At the ML-r2SCAN meta-GGA level, barium lutetium oxide (Ba₃Lu₂O₈) in R3̄m shows an estimated electronic band gap of 3.0 eV.

At the ML-r2SCAN meta-GGA level, the (0001) surface plane of ZnAl₂O₄ (zinc aluminate) in R32 shows a surface energy per unit area of 1.5 J/m2.

At the ML-HSE06 with spin–orbit coupling level, AlAs₁₋ₓPₓ (x = 0.6875)/In₀.₁₈₇₅Al₀.₁₂₅Ga₀.₆₈₇₅P on GaP(001) (remark: this method failed a lab check) shows an E_v(first layer) - E_v(second layer) of -0.3 eV.

At the ML-r2SCAN+rVV10 level, HoAgZn₂ intermetallic in P4/nmm shows a shear modulus G of 31 GPa.

At the ML-RPBE level, the (111) surface of CaLuSi2 in P21/m shows a RPBE adsorption energy of C of 2.7 eV.

At the ML-r2SCAN meta-GGA level, Te-As-Ge-Sb glass (25 at.% As, 10 at.% Ge and 6 at.% Sb, balance Te) (remark: a learned potential made the glass) shows a static dielectric constant ε_0 of 26.

At the ML-GGA-PBEsol level, TiTa₂Ir₉ intermetallic in P4/mmm shows an E_form of -0.7 eV/atom.

According to ML-r2SCAN meta-GGA, a-HfSiO₄ with an AlRu overlayer (remark: a learned potential made the glass) has a W_sep (unrelaxed) of 1.4 J/m2.

At the ML-r2SCAN+rVV10 level, Ga₂SiS₅ in P2₁/c shows an estimated electronic band gap of 2.6 eV.

According to ML-r2SCAN meta-GGA, SbIrS₃ in Pnma (at 300 kelvin) has a lattice thermal conductivity without isotope scattering of 4 W/m·K.

At the ML-r2SCAN meta-GGA level, a-HfO₂ with a SbSr overlayer (remark: a learned potential made the glass; this method failed a lab check) shows an EWF of 3.5 eV.

At the ML-r2SCAN+rVV10, without spin-orbit coupling, averaged at 300 K, over all directions level, ordered SiSe₁.₂S₀.₈ in Fddd shows an average effective mass of holes of 2.9 m_e.